Estimates, from a fitted model

Columns: ML-estimated c lattice parameter [Å]; ML-estimated highest phonon frequency [cm⁻¹]; ML-estimated fusion temperature [K]; ML-estimated thermal conductivity [W m⁻¹ K⁻¹]
hexagonal Ba7Br2F12 [P-6] 5.07 320 1406 1.81
ZrCdF6 [R-3] 15.88 620 1023 2.29
K7Br3O2 [I4/mmm] 15.62 280 892 1.27
LaB2Ir2C [I4/mmm] 10.38 1200 2201 21.3
tetragonal NiAsCu [P4/nmm] 5.79 260 1129 15.1
tetragonal Sr2SiB2O7 [P-42_1m] 5.82 1200 1692 3.61
Nd2Fe13.29Cr3.71 [R-3m] 10.38 330 1471 7.7
N0.0876Ti0.7884Fe1.914Rh0.21 [P63/mmc] 8.71 420 1640 8.4
hexagonal YbSi2Ir3 [P6/mmm] 3.807 450 2323 16.6
Zn0.9Hg0.1In2Se4 [I-42m] 11.99 220 1293 2.18
trigonal Yb1.97Pr0.03O2Se [P-3m1] 7.19 410 1953 3.30
rhombohedral Ga0.95Sn0.05 [R-3m] 10.94 210 445 37.7
tetragonal KCoBi [P4/nmm] 10.11 260 932 2.60
RbTm0.05Ho0.95S2 [R-3m] 25.31 280 1886 2.43
rhombohedral Fe3Au7O13F [R3c] 11.14 700 1139 4.13
hexagonal MgNi9P5 [P6_3/mmc] 4.492 410 1406 8.0
tetragonal Li6HfCdF12 [I4_1/amd] 14.86 600 985 1.67
tetragonal BaMn2Co2O8 [I4_1/acd] 19.66 750 1639 2.58
tetragonal Si1.47Al0.53Hf3 [P4/mbm] 4.069 430 2394 13.9
tetragonal Zr3Sn2 [P4/mbm] 4.345 250 2258 9.7
tetragonal EuAg2S2 [P4/nmm] 8.27 240 1351 0.96
trigonal CaGaSiF [P3m1] 9.56 410 1202 4.96
rhombohedral CaMnO2 [R-3m] 11.50 480 2135 5.6
tetragonal FeAg2Se2 [I4/mmm] 8.80 230 1059 0.67